Estimated by a model fitted to DFT

Crystal & Functional & Remark & Work of separation [J/m²] \\
\hline
Pm-3m Ti3AlC(100) on I4/mcm KN3(001) & ML-estimated r2SCAN+rVV10 & this method failed a lab check: work of separation & 1.67 \\
RuAs₂(101) [Pnnm] covered by V₈N(100) [P4₂/mnm] & ML-estimated r2SCAN+rVV10 & this method failed a lab check: work of separation & 4.33 \\
Ag₂O(100) [Pn-3m] covered by AgInO₂(01-12) [R-3m] & ML-estimated r2SCAN+rVV10 & - & 1.26 \\
Ca(111) on Al-ended Ta2AlC(0001) (211 MAX structure) & ML-estimated r2SCAN+rVV10 & this method has passed no lab check, and failed one on pairs that react & 1.89 \\
Nb₃Au(110) [Pm-3n] covered by Pd(110) [Fm-3m] & ML-estimated r2SCAN+rVV10 & - & 5.13 \\
Na₂S(111) [Fm-3m] covered by CaO(100) [Fm-3m] & ML-estimated r2SCAN+rVV10 & - & 0.39 \\
YZn(100) [Pm-3m] covered by Pd₇Se₄(010) [P2₁2₁2] & ML-estimated r2SCAN+rVV10 & - & 3.82 \\
NiAs(10-11) [P6₃/mmc] covered by Nb₃Sn(100) [Pm-3n] & ML-estimated r2SCAN+rVV10 & - & 3.52 \\
HgCdTe₂(001) [P-4m2] [zincblende (100)] covered by HgIn(11-20) [R-3m] & ML-estimated r2SCAN+rVV10 & this method failed a lab check: work of separation & 0.67 \\
Cd(0001)–β-NaFeO2-type MgSiN₂(100) interface & ML-estimated r2SCAN+rVV10 & this method failed its lab check & 1.03 \\
Co₂FeAl(110) [Fm-3m] covered by Ti₃Se₄(10-10) [P6₃/m] & ML-estimated r2SCAN+rVV10 & - & 2.04 \\
YIr₂(100) [Fd-3m] covered by LaRu₂(100) [Fd-3m] & ML-estimated r2SCAN+rVV10 & - & 4.36 \\
CaO(100) [Fm-3m] covered by ZrO₂(11-1) [P2₁/c] & ML-estimated r2SCAN+rVV10 & - & 1.04 \\
Pnma Sb2S3(100) on Fm-3m RbCl(110) & ML-estimated r2SCAN+rVV10 & - & 0.24 \\
TeO₂(101) [P4₁2₁2] covered by MgPd(110) [Pm-3m] & ML-estimated r2SCAN+rVV10 & this method failed a lab check: work of separation & 1.85 \\
Li(110)–SiC(11−20) (4H type) interface & ML-estimated r2SCAN+rVV10 & this method failed its lab check & 2.43 \\
Co₂MnAl(100) [Fm-3m] covered by ZrH₂(101) [I4/mmm] & ML-estimated r2SCAN+rVV10 & - & 3.1 \\
Pt₃Sn(111)–scheelite-type SrMoO₄(112) interface & ML-estimated r2SCAN+rVV10 & this method failed a lab check: a work of adhesion's change between two substrates & 0.67 \\
SrCaGe(101) [Pnma] covered by DyH₂(111) [Fm-3m] & ML-estimated r2SCAN+rVV10 & this method failed a lab check: work of separation & 1.01 \\
Fm-3m Pt(110) on P21/c MoO2(100) & ML-estimated r2SCAN+rVV10 & - & 2.17 \\
Fm-3m NbC(100) on R3m Ga3PO7(11-20) & ML-estimated r2SCAN+rVV10 & this method failed a lab check: work of separation & 1.63 \\
SrO(100) [Fm-3m] covered by ZnGa₂O₄(100) [Fd-3m] & ML-estimated r2SCAN+rVV10 & - & 1.25 \\
KN₃(100) [I4/mcm] covered by InSe(0001) [R3m] & ML-estimated r2SCAN+rVV10 & - & 0.22 \\
WC(11-20) [P-6m2] covered by Rh₂P(111) [Fm-3m] & ML-estimated r2SCAN+rVV10 & - & 3.61 \\
P42/mnm MgF2(101) on C2/c SrAl4O7(100) & ML-estimated r2SCAN+rVV10 & - & 0.84 \\
CrB₄(100) [Pnnm] covered by MoO₂(100) [P2₁/c] & ML-estimated r2SCAN+rVV10 & - & 2.57 \\
PbTi₃O₇(001) [P2₁/m] covered by Co(0001) [P6₃/mmc] & ML-estimated r2SCAN+rVV10 & this method failed a lab check: work of separation & 1.59 \\
YNiBi(100) [F-43m] covered by LaSn₃(100) [Pm-3m] & ML-estimated r2SCAN+rVV10 & this method failed a lab check: work of separation & 2.12 \\
GeSb₂Te₄(0001) [R-3m] covered by MoTe₂(0001) [P6₃/mmc] & ML-estimated r2SCAN+rVV10 & - & 0.26 \\
BaGeO₃(001) [P2₁2₁2₁] covered by Ag₂F(10-10) [P-3m1] & ML-estimated r2SCAN+rVV10 & this method failed a lab check: work of separation & 1.04 \\
Ti(0001) on C(110) (diamond structure) & ML-estimated r2SCAN+rVV10 & this method failed its lab check & 6.44 \\
RuAl₂(111) [Fddd] covered by Mg₂PN₃(100) [Cmc2₁] & ML-estimated r2SCAN+rVV10 & - & 1.74 \\